ML-r2SCAN+rVV10 predicts that the Al$_{3}$Sc(111)/Li-terminated LiAlO$_{2}$(101) interface (remark: this method failed a lab check) has a work of separation of 0.84 J/m².
ML-r2SCAN+rVV10 predicts that the Ca(001)/Sc$_{2}$Si$_{2}$O$_{7}$(110) interface (remark: this method failed a lab check) has a work of separation of 0.99 J/m².